Every entry in this file is a machine-learned estimate of what the listed functional would return, not a calculated or measured result. Some random noise has been added.

We consider an extra Nb atom between lattice sites at the junction of ErBi and Si(111) (remark: an idealized interface), for which the ML-estimated r2SCAN best-site segregation energy (interface minus semiconductor interior) is about -2.1 eV.
System: an interface holding 3.5e14 C atoms per square centimetre between Pb(001) and Fe2P-type Pd2Si(10-11) (remark: not checked against measurements); functional: ML-estimated r2SCAN; relaxed separation work (lower of the values for leaving the impurity on the film or on the substrate): about 0.89 J/m².
The ML-estimated r2SCAN result for the energy of segregation (dopant at the optimal interface site minus dopant in the semiconductor) of the Ni5Ga3/Si(111) heterointerface hosting Ge substituting for Si (remark: an idealized interface) is about 0.54 eV.
Here the neutral-state binding energy for Mn on the Ge sublattice immediately neighbouring the N_Si substitutional defect in SiGe (F-43m) is given by ML-estimated HSE06 as 2.3 eV.
The ML-estimated HSE06 result for the binding energy of SiGe (F-43m) with Nb at a site normally held by Ge sitting right next to Ba on the Si sublattice (remark: all defects neutral) is 3.3 eV.
Within the ML-estimated HSE06 approximation, the binding energy (cost of moving the two defects far apart, all species neutral) for the Y-on-Ge substitution directly beside a single As atom replacing Ge in germanium takes the value 1.5 eV.
For substitutional C where Ni3Ge meets SiGe(001) (remark: an idealized interface), the interface segregation energy (referenced to the dopant inside the semiconductor, negative if the best interface site attracts it) at the ML-estimated r2SCAN level of theory is about -0.42 eV.
ML-estimated r2SCAN+rVV10 | Ag(111) in contact with Hf-ended HfB2(0001) (aluminium diboride structure) across an interface containing 3.4e14 F atoms per square centimetre (remark: this method has passed no lab check, and failed one on pairs that react) | relaxed work of separation (cost per unit area of detaching the film, with the impurity on the more favourable face) | about 2.3 J/m²
Note on the dopant-decorated vacancy SnSe2V in Si: total complex binding energy (summed formation energies of the neutral constituents minus that of the neutral cluster) with ML-estimated HSE06 is 6.7 eV.
Entry for an interstitial Na atom at the interface of SiGe(110) with an overlayer of Ti5Ge3 (remark: an idealized interface): ML-estimated r2SCAN segregation energy (minimum dopant energy over interface sites minus its energy within the semiconductor) = -0.8 eV.
The ML-estimated r2SCAN prediction for the relaxed interfacial work of separation of the W(110)/B-ended Mo2B(001) (CuAl2 structure) junction incorporating 11.4 C atoms per square nanometre (remark: not checked against measurements) is 3.1 J/m².
[ML-estimated r2SCAN] The segregation energy (energy change on moving the dopant from inside the semiconductor to its most stable interface site) for the Au3Zn/Si(111) heterointerface hosting Fe at an interstitial site (remark: an idealized interface) is -1.3 eV.
Result for the Sn (white tin)/Si(111) heterointerface hosting substitutional S on the Si site (remark: an idealized interface), ML-estimated r2SCAN level, interface segregation energy: -1.69 eV.
Density functional theory with ML-estimated r2SCAN puts the separation energy per unit area (after relaxation, impurity kept on the side that minimizes the energy) for Na2O(111) (antifluorite structure) covered first with an amount of S equivalent to 0.81 ML and then with Cr(110) (remark: not checked against measurements) at 0.3 J/m2.
The short answer is that the ML-estimated HSE06 complex binding energy (sum of the two neutral formation energies minus that of the neutral pair) for a pair of adjacent defects in Si (Fd-3m) comprising the Pd interstitial and one Pt atom in an interstitial position is about 0.9 eV.
ML-estimated r2SCAN predicts the interface segregation energy (lowest-energy interface site minus semiconductor bulk site) for Sn at a site normally held by Si placed at the ScPt3 (relaxed from COD 1523300)-on-Si(001) interface (remark: an idealized interface) to be about -0.5 eV.
According to ML-estimated HSE06, the defect-pair binding energy (all species neutral, positive for attraction) for a single Ag interstitial paired with Zr at a site normally held by Si at nearest-neighbour distance in SiGe, ordered as zinc blende (the real alloy is random) equals about 1.86 eV.
The ML-estimated HSE06 number for the defect-defect binding energy of the first-neighbour pair formed by Mn at an interstitial site and the Re-on-Si substitution in orthorhombic Si2N2O (remark: all defects neutral) is 5.91 eV.
